Properties predicted by machine learning for possibly hypothetical materials (not simulated directly).

## MgSn2CuGa2 (P-3m1)
ML-r2SCAN results
hydrostatic bulk modulus: 59 GPa

## Cr4GeB2As (P-6m2)
ML-r2SCAN results
hydrostatic bulk modulus: 127 GPa

## RaTeSe3 (Pna21)
ML-r²SCAN+rVV10 results
hydrostatic bulk modulus: 27 GPa

## Ba4Sr5Ca6La6Ga6 (P3)
ML-r2SCAN results
hydrostatic bulk modulus: 20 GPa

## La6As2Se3S (Cm)
ML-r²SCAN+rVV10 results
hydrostatic bulk modulus: 74 GPa

## Mg3Lu2Zn4 (C2/m)
ML-r2SCAN results
hydrostatic bulk modulus: 59 GPa

## Sr2MnIr3 (P6_3/mmc)
ML-r2SCAN results
hydrostatic bulk modulus: 118 GPa

## V3Ga8Cu9Ni12 (Pmmm)
ML-r2SCAN results
hydrostatic bulk modulus: 175 GPa

## C5H16Re2O9P2Zn (P-1)
ML-r²SCAN+rVV10 results
hydrostatic bulk modulus: 19 GPa

## AgGeHN (Pm)
ML-r2SCAN results
hydrostatic bulk modulus: 51 GPa

## Ca2Rh3Ga4Al (P-4m2)
ML-r2SCAN results
hydrostatic bulk modulus: 101 GPa

## Zr18Mo15Se23 (P6_3/m)
ML-r2SCAN results
hydrostatic bulk modulus: 91 GPa